Estimates from a network trained on simulations for possibly hypothetical materials (not calculations).

At the ML-DFT-HSE06 level, interstitial Sb in LaSbO4 [C2/c] (remark: further charges may be stable) shows a transition level below conduction band (+1/0) of 1.10 eV. According to ML-r2SCAN with HSE06 band edges, Br on O's site in TiSn2O4 [P42/mbc] (remark: further charges may be stable) has a transition level below conduction band (+1/0) of 0.61 eV. At the ML-DFT-HSE06 level, I on S's site in Ag2BeGeS4 [I-4] (remark: further charges may be stable) shows a transition level below conduction band (+1/0) of 0.81 eV. According to ML-DFT-HSE06, N_O in GaAl3O6 [P-1] (remark: further charges may be stable) has a transition level below conduction band (+1/0) of 4.64 eV.